{"formula": "Al3Ga2As3S3", "sg": "P21/c", "xc": "ML-r²SCAN", "ε_∞ (r2SCAN)": 6.63}
{"formula": "Ca3Y12Os6O26", "sg": "P4/m", "xc": "ML-r²SCAN", "ε_∞ (r2SCAN)": 6.03}
{"formula": "potassium fluoride", "sg": "I4/mmm", "xc": "ML-r2SCAN0", "ion-clamped dielectric constant": 1.91}
{"formula": "Na2Co(PO4)F", "sg": "P63/m", "xc": "ML-HSE", "ion-clamped dielectric constant": 2.50}
{"formula": "SrCu3O4", "sg": "C2/m", "xc": "ML-PBEsol+U", "ion-clamped dielectric constant": 6.88}
{"formula": "CsRaSr2Ca4I15", "sg": "Cmcm", "xc": "ML-r²SCAN", "ion-clamped dielectric constant": 3.46}
{"formula": "ordered MgTe0.25S0.75", "sg": "I4/m", "xc": "ML-r²SCAN", "ε_∞ (r2SCAN)": 4.81}
{"formula": "Sb2O5", "sg": "P42/mbc", "xc": "ML-r2SCAN+U", "ion-clamped dielectric constant": 4.08}
{"formula": "Mg9Zr3B4N14", "sg": "P1", "xc": "ML-r²SCAN", "ε_∞ (r2SCAN)": 5.02}
{"formula": "Be2BO2(BO3)", "sg": "Ima2", "xc": "ML-r²SCAN", "ion-clamped dielectric constant": 2.72}
{"formula": "Ca6Y3Re2MoO18", "sg": "Pccm", "xc": "ML-HSE", "ion-clamped dielectric constant": 4.60}
{"formula": "Pb4O7", "sg": "P4_2/m", "xc": "ML-r²SCAN", "ε_∞ (r2SCAN)": 6.13}
{"formula": "Rb2AgSbO4", "sg": "P4/mmm", "xc": "ML-r²SCAN", "ε_∞ (r2SCAN)": 4.02}
{"formula": "K2BiNbO6", "sg": "P23", "xc": "ML-r²SCAN", "ε_∞ (r2SCAN)": 4.00}
{"formula": "Ta2V3P3CO22", "sg": "P4mm", "xc": "ML-r²SCAN", "ε_∞ (r2SCAN)": 3.78}
{"formula": "TlNbO4", "sg": "P2_12_12", "xc": "ML-r2SCAN and HSE06", "ion-clamped dielectric constant": 5.47}
{"formula": "Al4AsP3", "sg": "I-42m", "xc": "ML-r²SCAN", "ε_∞ (r2SCAN)": 7.59}
{"formula": "Mg9ScMn4N11", "sg": "P-1", "xc": "ML-r2SCANh", "ion-clamped dielectric constant": 7.49}
{"formula": "LiZnTaO4", "sg": "P1", "xc": "ML-r²SCAN", "ion-clamped dielectric constant": 3.94}
{"formula": "Cs4V2O7", "sg": "C2/m", "xc": "ML-r²SCAN", "ion-clamped dielectric constant": 2.94}
{"formula": "Al10O9Br4", "sg": "P-62m", "xc": "ML-r²SCAN", "ε_∞ (r2SCAN)": 3.73}
{"formula": "NaLaTe2", "sg": "P2_1/m", "xc": "ML-HSE", "ion-clamped dielectric constant": 6.45}
{"formula": "Sr3CaSi4N8", "sg": "Pm", "xc": "ML-r²SCAN", "ion-clamped dielectric constant": 4.52}
{"formula": "Ba5Pa2ZnO12", "sg": "P1", "xc": "ML-r²SCAN", "ε_∞ (r2SCAN)": 4.42}
{"formula": "MgAl7Cu7BiO24", "sg": "R-3m", "xc": "ML-HSE", "ion-clamped dielectric constant": 6.26}
{"formula": "BiAlF6", "sg": "P-1", "xc": "ML-HSE", "ion-clamped dielectric constant": 2.42}
{"formula": "Ba3CaMn4Si16O40", "sg": "P6_3/mmc", "xc": "ML-r2SCAN+U and HSE06", "ion-clamped dielectric constant": 2.70}
{"formula": "BaLaBiNiO6", "sg": "P1", "xc": "ML-r2SCAN+U and HSE06", "ion-clamped dielectric constant": 4.98}
{"formula": "calcium ferrite", "sg": "Cmcm", "xc": "ML-r2SCAN+U and HSE06", "ion-clamped dielectric constant": 5.08}
{"formula": "AlTeF", "sg": "I-4m2", "xc": "ML-r²SCAN", "ε_∞ (r2SCAN)": 4.92}
{"formula": "AcIn3H3Pd3F21", "sg": "P1", "xc": "ML-HSE", "ion-clamped dielectric constant": 2.52}
{"formula": "La2Al2BiAsO9", "sg": "P1", "xc": "ML-r²SCAN", "ε_∞ (r2SCAN)": 4.48}